Output of a DFT surrogate (not simulated directly).

## Ca4RuPt3 (P-3)
ML-r2SCAN results
rms Fermi velocity ⟨v_F²⟩^(1/2): 3.7 ×10⁵ m/s

## LaPt4Al6 (P-6m2)
ML-r2SCAN results
rms Fermi velocity ⟨v_F²⟩^(1/2): 6.3 ×10⁵ m/s

## Ti4AlB (P4/mcc)
ML-r2SCAN results
rms Fermi velocity ⟨v_F²⟩^(1/2): 2.2 ×10⁵ m/s

## YbAl2B2 (Fddd)
ML-r2SCAN results
rms Fermi velocity ⟨v_F²⟩^(1/2): 2.8 ×10⁵ m/s

## Hf6Mg3Pb5O3 (Cmcm)
ML-r2SCAN results
rms Fermi velocity ⟨v_F²⟩^(1/2): 4.4 ×10⁵ m/s

## Nb18Re10Mo5Rh3 (Pmm2)
ML-r2SCAN results
rms Fermi velocity ⟨v_F²⟩^(1/2): 4.9 ×10⁵ m/s

## Gd6Lu4Mg5Ge10 (R3m)
ML-r2SCAN results
rms Fermi velocity ⟨v_F²⟩^(1/2): 3.3 ×10⁵ m/s

## Cu9Se5 (R-3m)
ML-r2SCAN results
rms Fermi velocity ⟨v_F²⟩^(1/2): 3.1 ×10⁵ m/s

## Sc2AlN (C2/c)
ML-r2SCAN results
rms Fermi velocity ⟨v_F²⟩^(1/2): 3.6 ×10⁵ m/s

## SrAgZn (Pnma)
ML-r2SCAN results
rms Fermi velocity ⟨v_F²⟩^(1/2): 5.5 ×10⁵ m/s

## CaNi9Ga2 (P4/mbm)
ML-r2SCAN results
rms Fermi velocity ⟨v_F²⟩^(1/2): 2.7 ×10⁵ m/s

## Y2MgPd3Ge4 (P4/mbm)
ML-r2SCAN results
rms Fermi velocity ⟨v_F²⟩^(1/2): 6.1 ×10⁵ m/s

## Ni2MnZn (P4/mmm)
ML-r2SCAN results
rms Fermi velocity ⟨v_F²⟩^(1/2): 6.9 ×10⁵ m/s

## Ru3Zr4 (C2/m)
ML-r2SCAN results
rms Fermi velocity ⟨v_F²⟩^(1/2): 4.2 ×10⁵ m/s

## Sr8Fe3As8 (C2/m)
ML-r2SCAN results
rms Fermi velocity ⟨v_F²⟩^(1/2): 1.6 ×10⁵ m/s

## Co3Ni2Pd30Ru25 (C2/m)
ML-r2SCAN results
rms Fermi velocity ⟨v_F²⟩^(1/2): 2.5 ×10⁵ m/s

## YNi2AsN (Cmcm)
ML-r2SCAN results
rms Fermi velocity ⟨v_F²⟩^(1/2): 3.1 ×10⁵ m/s

## Ca3Pt3Zn8 (Immm)
ML-r2SCAN results
rms Fermi velocity ⟨v_F²⟩^(1/2): 5.9 ×10⁵ m/s

## Cd3Au4Sn2 (C2/m)
ML-r2SCAN results
rms Fermi velocity ⟨v_F²⟩^(1/2): 10 ×10⁵ m/s

## La3Mn3GaGe2 (I41/acd)
ML-r2SCAN results
rms Fermi velocity ⟨v_F²⟩^(1/2): 1.9 ×10⁵ m/s

## Y4SiSe2 (Cmcm)
ML-r²SCAN+rVV10 results
rms Fermi velocity ⟨v_F²⟩^(1/2): 2.8 ×10⁵ m/s

## Sc2PtB4Sn2 (I4/mmm)
ML-r2SCAN results
rms Fermi velocity ⟨v_F²⟩^(1/2): 5.1 ×10⁵ m/s

## Ir3In4Ga2 (C2/m)
ML-r2SCAN results
rms Fermi velocity ⟨v_F²⟩^(1/2): 5.9 ×10⁵ m/s

## CaNiCuGe2 (I-4m2)
ML-r2SCAN results
rms Fermi velocity ⟨v_F²⟩^(1/2): 6.2 ×10⁵ m/s